| Compound | Method | Remark | Conduction band discontinuity (barrier for electrons) [eV] |
|---|---|---|---|
| a-Am0.8Zr0.2O1.6 in contact with Ge7Sn | ML-r²SCAN with hybrid band edges | a learned potential made the glass; this method failed a lab check | 2.7 |
| a-Ta0.7Y0.3O2.2 in contact with GaN | ML-r²SCAN with hybrid band edges | a learned potential made the glass; this method failed a lab check | 1.5 |
| amorphous Ga2Zn2O5 on monolayer MoS2 | ML-r²SCAN with hybrid band edges | a learned potential made the glass; this method failed a lab check | 0.5 |
| a-Ta0.9Al0.1O2.4 in contact with 4H-SiC | ML-r²SCAN with hybrid band edges | a learned potential made the glass; this method failed a lab check | 0.3 |
| a-Zr0.6Nb0.4O2.2 in contact with GaN | ML-r²SCAN with hybrid band edges | a learned potential made the glass; this method failed a lab check | 1.0 |
| a-Nd2O3 in contact with InAs | ML-r²SCAN with hybrid band edges | a learned potential made the glass; this method failed a lab check; 4f levels left out | 3.0 |
| a-Mg0.7Y0.3O1.15 in contact with GaSb | ML-r²SCAN with hybrid band edges | a learned potential made the glass; this method failed a lab check | 2.0 |
| amorphous Al1O1.29N0.14 on Si | ML-r²SCAN with hybrid band edges | a learned potential made the glass; this method failed a lab check | 1.4 |
| a-Sm2O3 in contact with Ga2AsP | ML-r²SCAN with hybrid band edges | a learned potential made the glass; this method failed a lab check; 4f levels left out | 1.2 |
| a-Al0.7Hf0.3O1.65 in contact with Si | ML-r²SCAN with hybrid band edges | a learned potential made the glass; this method failed a lab check | 1.6 |
| a-Al2Hf2O7 in contact with InSb | ML-r²SCAN with hybrid band edges | a learned potential made the glass; this method failed a lab check | 3.5 |
| amorphous La0.8Tm0.2O1.5 on 4H-SiC | ML-r²SCAN with hybrid band edges | a learned potential made the glass; this method failed a lab check; 4f levels left out | 0.0 |
| a-P2O3 in contact with 1L MoTe2 | ML-r²SCAN with hybrid band edges | a learned potential made the glass; this method failed a lab check | 2.3 |
| a-Be0.7Y0.3O1.15 in contact with GaN | ML-r²SCAN with hybrid band edges | a learned potential made the glass; this method failed a lab check | 2.2 |
| a-Al0.8Ca0.2O1.4 in contact with 4H-SiC | ML-r²SCAN with hybrid band edges | a learned potential made the glass; this method failed a lab check | 0.9 |
| a-Hf0.9Mg0.1O1.9 in contact with 3C-SiC | ML-r²SCAN with hybrid band edges | a learned potential made the glass; this method failed a lab check | 2.5 |